Surrogate-model predictions

R-3c Ti2O3(11-20) on P42/mnm MgH2(100); surrogate r2SCAN+rVV10 (remark: this method failed a lab check: work of separation); work per unit area to separate the interface into two free surfaces 2.2 J m-2